Within ML-r2SCAN+rVV10, two-layer FeBr₂ (remark: this method failed a lab check) is found to have an interfacial work of separation of 0.214 J m-2.